Estimates, from a fitted model

Columns: ML-estimated a lattice parameter [Angstrom]; ML-estimated bulk modulus B [GPa]; ML-estimated linear thermal expansivity [10⁻⁶ K⁻¹]; ML-estimated shear modulus [GPa]
Ni2NdSbO6 (R3, no. 146) | 5.364, 170, 9.7, 75
Ca2YSbO6 (Fm-3m, no. 225) | 7.40, 150, 8.6, 80
NdAuSb2 (P4/nmm, no. 129) | 4.376, 78, 15.2, 31.2
Eu(FeGe)2 (I4/mmm) | 4.040, 69, 14.9, 47.0
MnRu3C (Pm-3m) | 4.008, 260, 7.8, 114
Na3MnF7 (P4/mbm) | 7.47, 37, 25.3, 19.6
ErAg2Ge2 (I4/mmm) | 4.180, 90, 15.3, 38.9
Ba3BiRhO6 (R-3c, no. 167) | 10.44, 90, 13.9, 40.9
TmCo6PdGe5 (P6/mmm, no. 191) | 5.641, 170, 11.4, 81
ScMn6Al5.88Bi0.12 (P6/mmm) | 7.29, 110, 14.1, 79
ScTe2Ga (Fm-3m, no. 225) | 4.829, 38, 19.2, 25.0
Dy(MnB2)4 (I4/mmm) | 6.039, 190, 8.3, 151
DyCu4Ge (P6/mmm, no. 191) | 5.191, 110, 14.3, 49.3
Rb3NiH5 (P4/mbm, no. 127) | 8.10, 14, 27.3, 9.0
Li2C3Br2N2 (P41212, no. 92) | 6.099, 15, 30.4, 8.7
Zr2Ga0.06Bi0.94C (P63/mmc, no. 194) | 3.559, 130, 9.2, 70
Fe2SbS2 (R-3m, no. 166) | 4.846, 80, 13.7, 52
Zr2Co0.57Sb0.43C (P63/mmc, no. 194) | 3.617, 150, 8.3, 87
MnCo2Sn0.28Sb0.72 (Fm-3m, no. 225) | 6.135, 160, 10.8, 72
Hf3Mn3AgF20 (P63/m, no. 176) | 8.76, 48, 9.6, 24.0
Ga2Fe2O5 (P-3m1, no. 164) | 3.741, 160, 9.3, 58
BaCuGe (P63/mmc, no. 194) | 4.391, 50, 15.4, 22.1
K3Li3Al2F12 (Ia-3d, no. 230) | 9.67, 47, 24.9, 26.2
CeSeF (P4/nmm, no. 129) | 4.157, 90, 14.5, 42.5